Estimated by a model fitted to DFT

{"formula": "PrB6 (111) on top of Be (0001)", "xc": "ML-r2SCAN+rVV10", "W_sep [J/m2]": 2.18}
{"formula": "Fm-3m Co2MnGe(111) on I41/a SrMoO4(101)", "xc": "ML-r2SCAN+rVV10", "remark": "this method failed a lab check: work of separation", "W_sep [J/m2]": 0.94}
{"formula": "Cr3C (011) on top of RbTmO2 (10-14)", "xc": "ML-r2SCAN+rVV10", "remark": "this method failed a lab check: work of separation", "W_sep [J/m2]": 2.03}
{"formula": "SrCN2 (01-12) on top of GdScO3 (001)", "xc": "ML-r2SCAN+rVV10", "W_sep [J/m2]": 1.44}
{"formula": "Pm-3m KMnF3(100) on Cmcm SnSe(010)", "xc": "ML-r2SCAN+rVV10", "W_sep [J/m2]": 0.67}
{"formula": "SrMg (111) on top of InGaO3 (0001)", "xc": "ML-r2SCAN+rVV10", "remark": "this method failed a lab check: work of separation", "W_sep [J/m2]": 2.57}
{"formula": "monoclinic HfO2 (10-1) on top of Ca2SiO4 (100)", "xc": "ML-r2SCAN+rVV10", "W_sep [J/m2]": 2.12}
{"formula": "fcc Co (100) on top of Rb2PbCl6 (100)", "xc": "ML-r2SCAN+rVV10", "remark": "this method failed a lab check: work of separation", "W_sep [J/m2]": 0.52}
{"formula": "Ba5Sb4 (100) on top of MgB4 (101)", "xc": "ML-r2SCAN+rVV10", "W_sep [J/m2]": 1.62}
{"formula": "RuO2 (100) on top of V5Si3 (100)", "xc": "ML-r2SCAN+rVV10", "W_sep [J/m2]": 5.2}
{"formula": "Tc (0001) on top of LaMg (111)", "xc": "ML-r2SCAN+rVV10", "W_sep [J/m2]": 2.95}
{"formula": "LaCrO3 (001) on top of CaF2 (110)", "xc": "ML-r2SCAN+rVV10", "W_sep [J/m2]": 1.13}
{"formula": "film of Ga (010) on scheelite-type SrMoO4 (001)", "xc": "ML-r2SCAN+rVV10", "remark": "this method failed a lab check: a work of adhesion's change between two substrates", "W_sep [J/m2]": 0.33}
{"formula": "Cmcm YGe(001) on P63/mmc Tm(0001)", "xc": "ML-r2SCAN+rVV10", "W_sep [J/m2]": 2.19}
{"formula": "Ti (0001) on top of BaAl2O4 (0001)", "xc": "ML-r2SCAN+rVV10", "remark": "this method failed a lab check: work of separation", "W_sep [J/m2]": 2.57}
{"formula": "Fm-3m Co2MnAl(100) on P21/c Co2Al9(001)", "xc": "ML-r2SCAN+rVV10", "W_sep [J/m2]": 4.21}